# Predictions of a model fitted to DFT for materials that may not exist (not first-principles results)

With ML-r²SCAN, we obtain for amorphous As47Sc29Y19Al5 oxide (remark: a learned potential made the glass) an estimated band gap E<sub>g</sub> including band-tail states of 3.8 eV.
Calculations on As<sub>0.44</sub>Sb<sub>0.16</sub>Te<sub>0.16</sub>Se<sub>0.24</sub> glass with ML-HSE06 (remark: a learned potential made the glass) yield an estimated band gap excluding tail states of 1.6 eV.
Calculations on Si<sub>0.58</sub>Al<sub>0.3</sub>Sr<sub>0.12</sub>O<sub>1.73</sub> glass with ML-r²SCAN (remark: a learned potential made the glass) yield an estimated band gap E<sub>g</sub> including band-tail states of 4.5 eV.
Calculations on SiAlO<sub>x</sub>N<sub>y</sub> glass (Si:Al = 84:16, O:N = 70:30) with ML-r²SCAN (remark: a learned potential made the glass) yield an estimated band gap E<sub>g</sub> including band-tail states of 3.9 eV.
With ML-r²SCAN, we obtain for SiTiTaO<sub>x</sub>N<sub>y</sub> glass (Si:Ti:Ta = 65:29:6, O:N = 60:40) (remark: a learned potential made the glass) an estimated band gap E<sub>g</sub> including band-tail states of 2.0 eV.
With ML-HSE06, we obtain for Sb<sub>0.11</sub>Te<sub>0.48</sub>Se<sub>0.41</sub> glass (remark: a learned potential made the glass) an estimated band gap excluding tail states of 1.3 eV.
Calculations on amorphous Sb14Ge23Se30S33 with ML-HSE06 (remark: a learned potential made the glass) yield an estimated band gap excluding tail states of 2.4 eV.
With ML-r²SCAN, we obtain for amorphous Sc17.4Ta9Si8.3O65.3 (remark: a learned potential made the glass) an estimated band gap E<sub>g</sub> including band-tail states of 4.0 eV.
Calculations on Ge<sub>0.07</sub>Si<sub>0.08</sub>Te<sub>0.72</sub>Se<sub>0.13</sub> glass with ML-HSE06 (remark: a learned potential made the glass) yield an estimated band gap excluding tail states of 1.4 eV.
With ML-r²SCAN+D3, we obtain for Si<sub>0.15</sub>As<sub>0.07</sub>Sb<sub>0.15</sub>Se<sub>0.63</sub> glass (remark: a learned potential made the glass) an estimated band gap excluding tail states of 1.9 eV.
With ML-r²SCAN, we obtain for Al<sub>0.44</sub>Mg<sub>0.37</sub>Si<sub>0.19</sub>O<sub>1.41</sub> glass (remark: a learned potential made the glass) an estimated band gap E<sub>g</sub> including band-tail states of 4.0 eV.
Calculations on Ga<sub>0.06</sub>Ge<sub>0.18</sub>Se<sub>0.76</sub> glass with ML-r²SCAN+D3 (remark: a learned potential made the glass) yield an estimated band gap excluding tail states of 1.7 eV.
With ML-HSE06, we obtain for SiAlO<sub>x</sub>N<sub>y</sub> glass (Si:Al = 76:24, O:N = 60:40) (remark: a learned potential made the glass) an estimated band gap E<sub>g</sub> including band-tail states of 4.6 eV.
Calculations on Ga<sub>0.49</sub>Ge<sub>0.09</sub>S<sub>0.42</sub> glass with ML-r²SCAN+D3 (remark: a learned potential made the glass) yield an estimated band gap excluding tail states of 2.0 eV.
With ML-r²SCAN+D3, we obtain for W<sub>0.2</sub>Ge<sub>0.23</sub>Te<sub>0.16</sub>S<sub>0.41</sub> glass (remark: a learned potential made the glass) an estimated band gap excluding tail states of 1.6 eV.
Calculations on Ge<sub>0.46</sub>Si<sub>0.13</sub>Te<sub>0.12</sub>Se<sub>0.29</sub> glass with ML-HSE06 (remark: a learned potential made the glass) yield an estimated band gap excluding tail states of 1.6 eV.
Calculations on amorphous As45Sb55 with ML-HSE06 (remark: a learned potential made the glass) yield an estimated band gap excluding tail states of 1.3 eV.
With ML-r²SCAN+D3, we obtain for Ge<sub>0.37</sub>Si<sub>0.12</sub>Sb<sub>0.12</sub>Te<sub>0.19</sub>Se<sub>0.2</sub> glass (remark: a learned potential made the glass) an estimated band gap excluding tail states of 1.2 eV.
Calculations on Ge<sub>0.45</sub>As<sub>0.25</sub>S<sub>0.3</sub> glass with ML-HSE06 (remark: a learned potential made the glass) yield an estimated band gap excluding tail states of 1.7 eV.
Calculations on Ge<sub>0.25</sub>As<sub>0.23</sub>Te<sub>0.52</sub> glass with ML-r²SCAN+D3 (remark: a learned potential made the glass) yield an estimated band gap excluding tail states of 1.0 eV.
With ML-r²SCAN, we obtain for amorphous Mg49V35Ti11Si5 oxide (remark: a learned potential made the glass) an estimated band gap E<sub>g</sub> including band-tail states of 2.9 eV.
Calculations on SiMgTiO<sub>x</sub>N<sub>y</sub> glass (Si:Mg:Ti = 69:23:8, O:N = 78:22) with ML-r²SCAN (remark: a learned potential made the glass) yield an estimated band gap E<sub>g</sub> including band-tail states of 2.4 eV.
With ML-r²SCAN+D3, we obtain for Si<sub>0.13</sub>Se<sub>0.87</sub> glass (remark: a learned potential made the glass) an estimated band gap excluding tail states of 1.8 eV.
With ML-HSE06, we obtain for Ga<sub>0.36</sub>As<sub>0.17</sub>Se<sub>0.47</sub> glass (remark: a learned potential made the glass) an estimated band gap excluding tail states of 2.4 eV.